Ca(001)/Si-terminated La2SiO5(010) (X1 oxyorthosilicate type) interface by ML-r2SCAN+rVV10 (remark: this method failed a lab check) -> ideal work of separation 0.9 J/m^2
NiAl(110)/LaInO3(100) (orthorhombic perovskite type) interface by ML-r2SCAN+rVV10 (remark: this method failed a lab check) -> ideal work of separation 1.8 J/m^2